A fitted model's guesses (not first-principles results).

Ca4Gd8Mg3BeO20 (P-1, No. 2)
functional: ML-DFT (r2SCAN)
vibrational contribution to the free energy at 50 K: 58.1 meV per atom

Ba9Ge3Sb3P7 (Pmm2)
functional: ML-r2SCAN+rVV10
vibrational contribution to the free energy at 50 K: 24.3 meV per atom